Estimated by a model fitted to DFT

At the estimated HSE06 level, the complex formed by the lithium interstitial and the carbon interstitial in wurtzite GaN (space group P6_3mc) shows a pair binding energy (positive = bound) for neutral defects of 1.49 eV.
According to ML-estimated HSE06, Mo on Ga's site next to Y on Ga's site in beta-Ga2O3 (space group C2/m) has a pair binding energy (positive = bound) for Fermi level at the host's own trapped hole's level of 0.02 eV.
According to estimated HSE06, the complex formed by the potassium interstitial and a phosphorus-on-oxygen substitution in bixbyite In2O3 (space group Ia-3) has a pair binding energy (positive = bound) for Fermi level at the conduction band minimum of 0.48 eV.
According to ML-HSE06, the complex formed by the fluorine interstitial and a sulfur-on-nitrogen substitution in cubic BN has a pair binding energy (positive = bound) for neutral defects of 5.55 eV.
According to ML-HSE06, the complex formed by a sulfur-on-nitrogen substitution and an oxygen-on-nitrogen substitution in beta-Si3N4 has a pair binding energy (positive = bound) for (O(N)-S(N))^2+ formed from O(N)^+ + S(N)^+ of -0.46 eV.
According to ML-HSE06, the complex formed by a sulfur-on-arsenic substitution and a silver-on-gallium substitution in zinc-blende GaAs (space group F-43m) has a pair binding energy (positive = bound) for Fermi level at the conduction band minimum of 1.04 eV.
At the ML-predicted HSE06 level, the complex formed by the manganese interstitial and a substitutional tin atom in Si-I shows a pair binding energy (positive = bound) for (Sn(Si)-Mn(i))^2+ formed from Sn(Si)^0 + Mn(i)^2+ of 0.1 eV.
According to ML-predicted HSE06, the complex formed by the copper interstitial and a silicon-on-carbon antisite in 3C-SiC has a pair binding energy (positive = bound) for (Si(C)-Cu(i))^+ formed from Si(C)^0 + Cu(i)^+ of 0.46 eV.
According to estimated HSE06, Hf on Si's site next to interstitial Fe in alpha-quartz SiO2 (space group P3221) has a pair binding energy (positive = bound) for (Hf(Si)-Fe(i))^- formed from Hf(Si)^0 + Fe(i)^- of 0.86 eV.
According to ML-estimated HSE06, the complex formed by a phosphorus-on-oxygen substitution and a fluorine-on-oxygen substitution in anatase TiO2 has a pair binding energy (positive = bound) for (F(O)-P(O))^8+ formed from F(O)^+ + P(O)^7+ of -0.71 eV.
At the surrogate HSE06 level, Fe on Al's site next to Sc on Al's site in wurtzite AlN (space group P63mc) shows a pair binding energy (positive = bound) for (Fe(Al)-Sc(Al))^+ formed from Fe(Al)^+ + Sc(Al)^0 of 0.12 eV.
According to surrogate HSE06, In on Sn's site next to Sr on Sn's site in α-SnO (space group P4/nmm) has a pair binding energy (positive = bound) for (In(Sn)-Sr(Sn))^0 formed from In(Sn)^- + Sr(Sn)^0 + h⁺ of 0.09 eV.
At the ML-HSE06 level, the complex formed by a tungsten-on-zirconium substitution and a calcium-on-zirconium substitution in monoclinic ZrO2 shows a pair binding energy (positive = bound) for neutral defects of 5 eV.
At the ML-HSE06 level, the complex formed by a strontium-on-indium substitution and a carbon-on-arsenic substitution in CuAu-I ordered In0.5Ga0.5As (space group P-4m2) (an ordered alloy) shows a pair binding energy (positive = bound) for neutral defects of 0.16 eV.
At the estimated HSE06 level, the complex formed by a tin-on-hafnium substitution and a nitrogen-on-oxygen substitution in m-HfO2 shows a pair binding energy (positive = bound) for (N(O)-Sn(Hf))^4+ formed from N(O)^4+ + Sn(Hf)^0 of 0.36 eV.
At the estimated HSE06 level, the complex formed by the fluorine interstitial and a carbon-on-phosphorus substitution in cubic InP (space group F-43m) shows a pair binding energy (positive = bound) for (C(P)-F(i))^0 formed from C(P)^- + F(i)^+ of 1.06 eV.